Estimates for ideal, clean interfaces

crystal & functional & remark & result \\
\hline
hexagonal Zr(10-11) deposited on cubic Nb(100) & ML-estimated r²SCAN+rVV10 & - & interface separation energy 3.87 J/m2 \\
P63mc CdBr2(0001) on P63mc InN(10-10) & ML-estimated r²SCAN+rVV10 & - & interface separation energy 0.35 J/m2 \\
Pbcn Mo2C(101) on R-3m RbHoS2(0001) & ML-estimated r²SCAN+rVV10 & this method failed a lab check: work of separation & interface separation energy 0.5 J/m2 \\
cubic Fe(110) deposited on rhombohedral BaSnF6(10-10) & ML-estimated r²SCAN+rVV10 & this method failed a lab check: work of separation & interface separation energy 0.51 J/m2 \\
P-3m1 La2O2Se(0001) on P-3m1 Ac2O3(0001) & ML-estimated r²SCAN+rVV10 & - & interface separation energy 2.02 J/m2 \\
orthorhombic MoP2(010) deposited on orthorhombic Cu3PSe4(010) & ML-estimated r²SCAN+rVV10 & this method failed a lab check: work of separation & interface separation energy 0.58 J/m2 \\
tetragonal Hf2Ge(101) deposited on trigonal BaZnO2(10-10) & ML-estimated r²SCAN+rVV10 & this method failed a lab check: work of separation & interface separation energy 2.67 J/m2 \\
tetragonal Nb4N5(001) deposited on tetragonal PtS(101) & ML-estimated r²SCAN+rVV10 & this method failed a lab check: work of separation & interface separation energy 1.72 J/m2 \\
TaN(10-10) (P-62m) deposited on tetragonal CuInSe2(103) & ML-estimated r²SCAN+rVV10 & this method failed a lab check: work of separation & interface separation energy 2.54 J/m2 \\
Na(110) on top of Li2SiO3(100) & ML-estimated r²SCAN+rVV10 & this method failed a lab check: a work of adhesion's change between two substrates & work of interfacial separation per unit area 0.35 J/m2 \\
monoclinic Ga2O3(100) deposited on orthorhombic PtO2(100) & ML-estimated r²SCAN+rVV10 & - & interface separation energy 1.98 J/m2 \\
cubic Nb3Sn(100) deposited on rhombohedral AgScO2(01-12) & ML-estimated r²SCAN+rVV10 & this method failed a lab check: work of separation & interface separation energy 2.25 J/m2 \\